{"formula": "MgNi3Rh3", "sg": "R3m", "xc": "ML-DFT-r2SCAN", "mass density [g cm⁻³]": 9}